Estimates from a network trained on simulations for possibly hypothetical materials (not first-principles results).

AgIr/SiO2 interface | ML-r²SCAN (remark: a learned potential made the glass; this method failed a lab check) | effective gate work function φm,eff 3.96 eV
K2ZrSi3O9 (space group P63/m, No. 176), point defect Y_K | ML-r²SCAN with HSE06 band edges (remark: further charges may be stable) | (0/+1) CTL above the VBM 5.79 eV